F-43m CuI(110) on P63mc ZnS(10-10) [4H polytype] | ML-r2SCAN+rVV10 (remark: this method failed a lab check) | work of separation: 0.35 J/m2
ZrGa2Si (Cmcm), (021) surface | ML-DFT-r2SCAN | surface energy per unit area: 1.11 J/m2
Pm-3m PrCd(100) on Pna21 CdP2(100) | ML-r2SCAN+rVV10 with HSE06 band edges (remark: this method failed a lab check; 4f levels left out) | Ec − EF at the interface: 0.73 eV
amorphous 56.2In2O3-23.4MgO-20.3WO3 (mol%) | ML-r2SCAN+rVV10 (remark: a learned potential made the glass) | energy of formation: -2.00 eV/atom
La12Ru3In2 (I4/mmm, no. 139), (110) slab | ML-RPBE | adsorption energy of atomic sulfur at the GGA-RPBE level: -3.33 eV
a-Ge29Si11Te47Se13 | an ML model of a learned potential | ρ: 4.76 g/cm3
Ni2Ga3 (P-3m1), Ga and Ni on each other's sites, charge: 0 | ML-DFT-r2SCAN | energy cost of swapping two nearby atoms: 2.02 eV
Nb4AlC3 (0001) [P63/mmc] on Cu3NbSe4 (110) [P-43m] | ML-r2SCAN+rVV10 (remark: this method failed a lab check) | work of separation: 2.31 J/m2
Sr3Zn2Au2Si4 (I4/m, no. 87) | ML-DFT-r2SCAN | Drude plasma frequency: 3.21 eV
PbTh3O4F6 (Fm-3m, no. 225), absolute temperature 300 K | ML-DFT-r2SCAN | lattice thermal conductivity without isotope scattering: 3.22 W/m-K
W2MoSe2S4 (P3m1, no. 156) | ML-r2SCAN+rVV10 (remark: without LO-TO splitting) | highest Γ-point phonon frequency: 449 cm⁻¹
KAgCoBr4 (Pma2, no. 28) | ML-DFT-HSE06 | estimated Eg: 3.54 eV
Mn3CuSe (Pm-3m) | ML-DFT-PBEsol | ρ(300 K): 75 micro-ohm cm
crystalline CuRh on an a-HfO2 substrate | ML-DFT-r2SCAN (remark: a learned potential made the glass; this method failed a lab check) | effective work function of the metal on the dielectric: 4.80 eV
SnS (P6222, no. 180), (10-12) slab | ML-r2SCAN+rVV10 | ionization energy: 4.82 eV
Be3Ti2O7 (F-43m), interstitial Be, in the growth that favours it most | ML-r2SCAN with HSE06 band edges (remark: further charges may be stable) | ΔHf (EF = E_VBM + Eg/2): -1.47 eV